Surrogate-model predictions

ZrO2, Zn on interstitial sites, q = 0, monoclinic; ML-predicted HSE06; rate-limiting migration barrier 2.2 eV
Si, W in interstitial configuration [+1], diamond-cubic; ML-HSE06; migration barrier 1.85 eV
SnO, I(O) diffusing via V(O) in the +1 charge state, tetragonal; ML-r2SCAN; activation energy for migration 2.26 eV
anatase TiO2, interstitial Ge atoms in the 0 charge state; ML-estimated r2SCAN; long-range migration barrier 1.03 eV
Ag (space group Fm-3m), Cu_Ag with a neighbouring V_Ag, fcc; ML-r2SCAN; migration barrier 0.61 eV
SiO2 (space group P3221), Te migration by the vacancy mechanism, α-quartz, on O's site, paired with a vacancy of O, charge +2; ML-predicted r2SCAN; kinetic barrier to long-range diffusion 3.93 eV
GaP (space group F-43m), As substituting P and migrating via a P vacancy carrying total charge -2, zinc-blende; ML-predicted r2SCAN; rate-limiting migration barrier 2.67 eV
Si3N4, Pd(i), q = +1, β-phase; ML-r2SCAN; migration barrier 0.29 eV
BeO (space group P63mc), Ti interstitial with charge +1, wurtzite; ML-predicted r2SCAN; long-range migration barrier 1.83 eV
germanium, Hf interstitial, q = +1; ML-estimated HSE06; hopping barrier for long-range diffusion 2.07 eV
ZnO (space group P63mc), Bi migration by the interstitial mechanism, wurtzite, charge +5; ML-estimated r2SCAN; rate-limiting migration barrier 1.85 eV
zinc-blende CdTe, substitutional N on the Te sublattice diffusing with a Te vacancy with charge +1; ML-predicted r2SCAN; migration barrier 1.51 eV
rhombohedral LiTaO3, Br(i) carrying total charge -1; ML-predicted r2SCAN; long-range migration barrier 1.27 eV
SnO2, Re_Sn with a neighbouring V_Sn with charge -2, rutile; ML-r2SCAN; migration barrier 3.71 eV
AlAs (space group F-43m), migration of interstitial Sb, zinc-blende, charge -1; ML-estimated HSE06; migration barrier 1.07 eV
ZnTe (space group F-43m), I(Te) diffusing via V(Te) with charge +1, zinc-blende; ML-estimated r2SCAN; activation energy for migration 2.03 eV